Learned estimates of DFT results for materials that may not exist:

Compound, Space group, System, Method, Result
RbNaSmTaO₅, P4/nmm, -, ML-r²SCAN, zero-point energy (ZPE) 56.4 meV/atom
Ag₂GaAlSe₄, I4̄2m, for T = 300 K, ML-r²SCAN, median group velocity vg of the heat carriers 1.54 km/s
RbBaP, P6̄2m, -, ML-r²SCAN+rVV10 and r²SCAN, hole Fröhlich parameter αh 1.69
Cs2BaH4, Pnma, -, ML-r²SCAN, predicted dE_g^dir/d ln V 0.82 eV
Ba₂RhZn₃Sn₄, P4̄m2, -, ML-r²SCAN, absorption cross section per unit volume of a small sphere in water from 400 to 700 nm 18.4 μm²/μm³
Sr₈ZnAg₃Au₄, C2, -, ML-r²SCAN, reflectance at 550 nm 62.2 %
Rb2(PF6)F2, C2/m, -, ML-r²SCAN, volume per atom 17.3 Å³/atom
Hf₂Zr₂TiSi₄, P4₁2₁2, -, ML-r²SCAN, ε2^inter(0.75 eV) 38.9
RbLaCr₂O₈, P3̄m1, -, ML-r²SCAN + spin-orbit coupling, spin-splitting parameter α of the valence band 0.0000 eV Å
B2O3, Ia-3, (111) surface, ML-r²SCAN, predicted band gap at the surface 6.39 eV
Mo3Ni20B6, Fm-3m, -, ML-r²SCAN, absorptive part ε2 of the interband dielectric function averaged from 800 to 2500 nm 55.9
MgMn2Cr2(PO4)4, Pmn21, -, ML-r²SCAN+U shifted to the HSE06 gap, static electronic birefringence 0.058
CrMoSe2, Pmc21, -, ML-r²SCAN, elastic modulus 73 GPa
C₁₀H₆F₆HgN₂, P4̄b2, -, ML-r²SCAN+rVV10, hole effective mass in the ab plane 5.1 m_e
TaNb₂Ni₆Sb₆, P2₁/m, -, ML-r²SCAN, predicted band-gap energy (incl. SOC) 0.00 eV
scandium tribromide (ScBr₃), C2/m, for T = 300 K, ML-r²SCAN+rVV10, CV per unit volume 1.32 MJ/(m³ K)